Surrogate-model predictions for possibly hypothetical materials (not simulated directly).

| Crystal | Symmetry | Case | Theory | Remark | Result |
|---|---|---|---|---|---|
| CsY(HfO₃)₂ | C2/c | - | ML-r²SCAN+SOC | - | r2SCAN gap with the coupling 4.7 eV |
| Rb₅Mn₂GaF₁₄ | P-4m2 | - | ML-r²SCAN+U and HSE06 | - | highest polar longitudinal frequency 644 cm-1 |
| MgZrAg | P4/nmm | - | ML-r²SCAN | - | mean interband ε2 from 800 to 2500 nm 37 |
| LaAg₂Rh₂ | I4/mmm | - | ML-r²SCAN | - | interband ε2 (0.5 eV) 38 |
| Ra₂P₂S₆ | P31m | - | ML-HSE06 | - | birefringence 0.13 |
| NbSe2F2 | P63/mcm | - | ML-r²SCAN+rVV10 | - | gap slope with pressure -53 meV/GPa |
| Sr₈Cu₂Zn | C2/m | - | ML-r²SCAN | - | Poisson ratio 0.29 |
| SrAc₂PtO₅ | P4/mbm | - | ML-r²SCAN | - | electron mass (in the ab plane) 0.8 m_e |
| CuNb₂O₆ | Cc | - | ML-r²SCAN shifted to the HSE06 gap | - | efficiency of an ideal solar cell 0.5 μm thick by direct absorption 1 % |
| LaAgSeO | R-3m | - | ML-r²SCAN+rVV10 | - | hole mass (in the ab plane) 0.8 m_e |
| LuMg₂ | P6₃/mmc | - | ML-r²SCAN | - | absorption of a small sphere in water (400 to 700 nm) 23 μm²/μm³ |
| Sc2MgRh | P4/mmm | - | ML-r²SCAN | - | wavelength (dip in reflectance) 428 nm |
| AgWH2Cl8 | P-1 | - | ML-r²SCAN+U+rVV10 | - | electron density of states mass 4 m_e |
| ZnAl₂Te₄ | I-4 | Te-site Br (Br_Te), in the growth that favours it most | ML-r²SCAN+rVV10 with HSE06 band edges | further charges may be stable | formation energy with Fermi level at valence band top (charge -1) 3.5 eV |
| Sr₄ONH₂ | R-3m | neutral vacant O site (Va_O) | ML-r²SCAN | - | change of the net moment by a vacancy 0.00 μB |
| Th2Ag | Cmcm | - | ML-r²SCAN | - | interband ε2 (1.5 eV) 38 |